Compound; Symmetry; Theory; Elastic constant (C66) [GPa]
Ba2 Ho1 In1 Se5; Cmc21, no. 36; ML-r2SCAN+rVV10 and r2SCAN; 26.1
TcSr4In5; P4/mmm; ML-r2SCAN; 35.7